compound & symmetry & method & modulus of rigidity (G) [GPa] \\
\hline
As1 Li1 Se2 & R-3, rhombohedral & ML-r2SCAN+rVV10 & 14.1 \\
Cr2 Ge3 Mo3 O20 Tb2 & P-6m2, hexagonal & ML-DFT (r2SCAN) & 80 \\
O3 Rh1 Sr1 & Cmcm, orthorhombic & ML-DFT (r2SCAN) & 79 \\
Cl1 La4 O4 Sb1 & Cmmm, orthorhombic & ML-DFT (r2SCAN) & 34.7 \\
Sr16SnGe3P16 & C2/m & ML-r2SCAN+rVV10 & 29.2 \\
In7 Se10 & R32, rhombohedral & ML-r2SCAN+rVV10 & 13.2 \\
Ir2Al3 & P4/m & ML-DFT (r2SCAN) & 85 \\
HoCuP & P63mc & ML-DFT (r2SCAN) & 71 \\
ordered La3Cu3Se2.5S1.5 & R-3m, rhombohedral & ML-r2SCAN+rVV10 & 34.9 \\
Sc2MgFeP & P4/mmm & ML-DFT (r2SCAN) & 51 \\
Rh1 Ru1 Ta2 & I4/mmm, tetragonal & ML-DFT (r2SCAN) & 74 \\
LaLu2Ni4Al2 & C2/m & ML-DFT (r2SCAN) & 37.8 \\
Fe1 O4 Rh2 & I4_1/amd, tetragonal & ML-r2SCAN+U & 51 \\
Au2 Sn1 Sr2 & C2/c, monoclinic & ML-DFT (r2SCAN) & 23.5 \\
As3 Ga1 La2 Pt4 & P-4m2, tetragonal & ML-DFT (r2SCAN) & 36.6 \\
Mo2 O7 Y2 & P4/mmm, tetragonal & ML-DFT (r2SCAN) & 95 \\
ordered Ba0.5Sr0.5Sm2S2O2 & C2, monoclinic & ML-DFT (r2SCAN) & 40.9 \\
B1 Br1 Mg2 N2 & C2/c, monoclinic & ML-r2SCAN+rVV10 & 28.8 \\
SrCa2(TeO3)3 & P21 & ML-DFT (r2SCAN) & 18.8 \\
CaTi2Se5 & Cmcm & ML-r2SCAN+U & 18.7 \\
Li3NbO4 (lithium orthoniobate) & P4_122, tetragonal & ML-DFT (r2SCAN) & 58 \\
Cu2ReBr6 & P-3 & ML-r2SCAN+rVV10 & 9.1 \\
ordered PrEr2O4I0.5Cl0.5 & P-1, triclinic & ML-r2SCAN+rVV10 & 33.3 \\
Co1 Fe5 Ge3 O12 & P-1, triclinic & ML-r2SCAN+U & 58 \\